Approximate values from a learned model for known or invented materials (not calculations).

ML-DFT-r2SCAN run on Zr3BN5 (Pnma, no. 62) finished: shear modulus = 101 GPa
ML-DFT-r2SCAN run on Sc-Ir-Ni compound ScIrNi5 (P4/mmm, no. 123), (100) face finished: surface energy = 2.21 J/m²
ML-r2SCAN+rVV10 run on CuSrSbTe3 (P2_1/m, no. 11), neutral point defect V_Sr, strontium chemical potential at its upper limit finished: defect formation energy = 4.16 eV
ML-DFT-HSE06 run on tin palladium sulfide (SnPdS2) (Pmna, no. 53) finished: electronic permittivity = 10.6
ML-DFT-r2SCAN run on Ag6Ba2NF14(11-1) surface (C2/m, no. 12) finished: work function = 5.93 eV
ML-DFT-r2SCAN run on Ag-Ta-Al compound AgTaAl2 (R3m, no. 160), (10-14) face finished: surface energy = 1.60 J/m²
ML-r2SCAN+rVV10 with HSE06 band edges run on iridium oxide (100) contact on strontium orthotitanate (001) (remark: this method failed a lab check) finished: electron barrier = 1.65 eV
ML-DFT-r2SCAN run on sodium calcium arsenide (NaCaAs) (Pnma, no. 62) finished: shear modulus = 25.5 GPa
ML-HSE06 + spin-orbit coupling run on In0.25Ga0.75As0.6875P0.3125/Al0.875Ga0.125As on GaAs0.875P0.125(001) (remark: this method failed a lab check) finished: hole barrier from the first layer into the second = 0.43 eV
ML-r2SCAN+rVV10 run on C14H12ClPO3S (P-1) finished: hole mass = 10.2 m_e
ML-r2SCAN, from the Fermi surface run on Ba2GeNb4O9 (P4/mmm) finished: mean plasma frequency = 2.58 eV
ML-r2SCAN+rVV10 run on amorphous tantalum gallium barium oxide (Ga/(Ta+Ga+Ba) = 0.31, Ba/(Ta+Ga+Ba) = 0.08) (remark: a learned potential made the glass) finished: formation energy = -2.80 eV/atom
ML-DFT-r2SCAN run on amorphous La48As47Ti5 oxide (remark: a learned potential made the glass) finished: formation energy = -2.85 eV/atom
ML-r2SCAN+rVV10 with HSE06 band edges run on magnesium chloride (0001)/calcium sulfide (100) heterojunction finished: valence offset (film less substrate) = -3.82 eV
ML-r2SCAN with HSE06 band edges run on strontium difluoride (Fm-3m, no. 225), point defect H_i (remark: further charges may be stable) finished: transition level above valence band (0/-1) = 6.19 eV
ML-DFT-HSE06 run on barium calcium fluoride (BaCaF4) (P2_1, no. 4) finished: estimated band gap = 8.90 eV